ML estimates for known or invented materials

Co5 Cr5 Hf2 Zr3 [R3m] was studied in ML-DFT (r2SCAN), where its imaginary dielectric function ε_2 (interband only) at 2 eV equals 29.
Na3Pt2ZnBi3 [Amm2] was studied in ML-r²SCAN+rVV10, where its imaginary dielectric function ε_2 (interband only) at 2 eV equals 14.
Within ML-DFT (r2SCAN), ZnCu2 [I41/amd] is found to have an imaginary dielectric function ε_2 (interband only) at 2 eV of 2.0.
Ag1 Hf1 Mg1 Pd1 [F-43m] was studied in ML-DFT (r2SCAN), where its imaginary dielectric function ε_2 (interband only) at 2 eV equals 7.
Within ML-DFT (r2SCAN), Hf5 N2 [C2/c] is found to have an imaginary dielectric function ε_2 (interband only) at 2 eV of 16.
Within ML-DFT (r2SCAN), Ba2Pd3ZnSi4 [P-4m2] is found to have an imaginary dielectric function ε_2 (interband only) at 2 eV of 12.
Co1 Ni4 Ru5 [P4/mmm] was studied in ML-DFT (r2SCAN), where its imaginary dielectric function ε_2 (interband only) at 2 eV equals 34.
Within ML-DFT (r2SCAN), As8 B3 Mn4 Si3 [Cmm2] is found to have an imaginary dielectric function ε_2 (interband only) at 2 eV of 19.
BaCaAl6In6Sn2 [P4/mmm] was studied in ML-DFT (r2SCAN), where its imaginary dielectric function ε_2 (interband only) at 2 eV equals 25.
Within ML-r²SCAN+rVV10, Hf3 S2 [P422] is found to have an imaginary dielectric function ε_2 (interband only) at 2 eV of 16.
Within ML-DFT (r2SCAN), Au14InGa [P4/mmm] is found to have an imaginary dielectric function ε_2 (interband only) at 2 eV of 5.2.
Within ML-DFT (r2SCAN), Be1 Fe2 Y1 [P2/c] is found to have an imaginary dielectric function ε_2 (interband only) at 2 eV of 20.
Within ML-DFT (r2SCAN), In1 Ni4 Pd11 [I4/mmm] is found to have an imaginary dielectric function ε_2 (interband only) at 2 eV of 19.
Ir1 Sn8 Sr2 [P4/mmm] was studied in ML-DFT (r2SCAN), where its imaginary dielectric function ε_2 (interband only) at 2 eV equals 24.
Hf4Rh2Cu [R-3m] was studied in ML-DFT (r2SCAN), where its imaginary dielectric function ε_2 (interband only) at 2 eV equals 14.
Ba5AgAl4 [P4/mmm] was studied in ML-DFT (r2SCAN), where its imaginary dielectric function ε_2 (interband only) at 2 eV equals 14.
Within ML-DFT (r2SCAN), Ge2 Mg4 Mn1 Re1 Sr2 [I4mm] is found to have an imaginary dielectric function ε_2 (interband only) at 2 eV of 17.
Within ML-DFT (r2SCAN), NbCrGaC [P-3m1] is found to have an imaginary dielectric function ε_2 (interband only) at 2 eV of 21.
Co1 Ga2 Sc1 [Cmcm] was studied in ML-DFT (r2SCAN), where its imaginary dielectric function ε_2 (interband only) at 2 eV equals 18.
Co1 Pd2 [Immm] was studied in ML-DFT (r2SCAN), where its imaginary dielectric function ε_2 (interband only) at 2 eV equals 23.
Within ML-DFT (r2SCAN), Ag1 Mg1 Pd2 [I4/mmm] is found to have an imaginary dielectric function ε_2 (interband only) at 2 eV of 15.
Within ML-DFT (r2SCAN), Ag4 Au3 Pd1 Zn2 [P-4m2] is found to have an imaginary dielectric function ε_2 (interband only) at 2 eV of 5.9.
Within ML-DFT (r2SCAN), Fe1 Mo7 [Pmn21] is found to have an imaginary dielectric function ε_2 (interband only) at 2 eV of 34.
Within ML-DFT (r2SCAN), Ba2 Rh2 Sn3 [C2/m] is found to have an imaginary dielectric function ε_2 (interband only) at 2 eV of 14.